Rough figures, taken from calculations and perturbed at random.

According to approximate r²SCAN, the charge-state transition level (4+/2+) referenced to the VBM for a $\mathrm{C_{N}}$-$\mathrm{Si_{N}}$ pair in beta-Si$_3$N$_4$ (remark: the host may rearrange around C_N–Si_N(+4); C_N–Si_N(+4) may not be converged; the host may rearrange around C_N–Si_N(+2)) equals about -0.90 eV.
Estimated charge-state transition level (1+/0) referenced to the VBM for a $\mathrm{Si_{B}}$-$\mathrm{Si_{B}}$ pair in cubic BAs (F$\bar{4}$3m) (approximate HSE06): about 1.44 eV.
We report the approximate PBE0 charge-state transition level (1+/1-) referenced to the VBM for a $\mathrm{F_{O}}$-$\mathrm{Ge_{Zr}}$ pair in monoclinic ZrO$_2$ (P2$_1$/c) as 4.0 eV.
This section concerns Si on Hf's site next to Y on Hf's site in monoclinic HfO2 (P21/c) (remark: the host may rearrange around Si_Hf–Y_Hf(+1)), whose charge-state transition level (2+/1+) referenced to the VBM in approximate HSE06 is 0.2 eV.
In this work, the charge-state transition level (0/1-) referenced to the VBM for a vacancy of Mg next to a vacancy of O in MgO (Fm-3m) at the approximate HSE06 level is about 3.57 eV.
With approximate PBE0, the charge-state transition level (0/1-) referenced to the VBM for a $\mathrm{F_{O}}$-$\mathrm{H_{i}}$ pair in zircon (ZrSiO$_4$) is about 6.44 eV.
The approximate PBE0 functional places the charge-state transition level (3+/0) referenced to the VBM for a $\mathrm{C_{O}}$-$\mathrm{La_{Zr}}$ pair in monoclinic ZrO$_2$ at about 3.60 eV.
Approximate r²SCAN predicts the charge-state transition level (1-/2-) referenced to the VBM for a $\mathrm{Cu_{Ga}}$-$\mathrm{Mg_{Ga}}$ pair in zinc-blende GaAs (F$\bar{4}$3m) to be 0.23 eV.
Method: approximate PBE0; property: charge-state transition level (0/1-) referenced to the VBM; structure: C on N's site next to interstitial O in beta-Si3N4 (P63/m); value: 1.93 eV.
For the charge-state transition level (3+/1+) referenced to the VBM of a $\mathrm{Hf_{Al}}$-$\mathrm{v_{O}}$ pair in theta-Al$_2$O$_3$ (remark: Hf_Al–v_O(+3) has rearranged away from the named sites), approximate PBE0 yields about 3.94 eV.
The approximate HSE06 data give the charge-state transition level (1+/0) referenced to the VBM for P on Ge's site next to Sb on Si's site in zinc-blende SiGe (F-43m, an ordered alloy) as 0.14 eV.
Question: For a $\mathrm{C_{Al}}$-$\mathrm{C_{Al}}$ pair in α-Al$_2$O$_3$ (R$\bar{3}$c) (remark: C_Al–C_Al(-4) may not be converged; C_Al–C_Al(-6) may not be converged), what is the charge-state transition level (4-/6-) referenced to the VBM in approximate PBE0? Answer: about 7.46 eV.
The charge-state transition level (1-/2-) referenced to the VBM obtained with approximate PBE0 for a $\mathrm{Ba_{Hf}}$-$\mathrm{Sn_{Hf}}$ pair in monoclinic HfO$_2$ (P2$_1$/c) is 2.69 eV.
In the approximate r²SCAN description of a $\mathrm{Si_{Zn}}$-$\mathrm{Sn_{Zn}}$ pair in wurtzite ZnO (remark: Si_Zn–Sn_Zn(+4) may not be converged), the charge-state transition level (4+/2+) referenced to the VBM is about 1.10 eV.
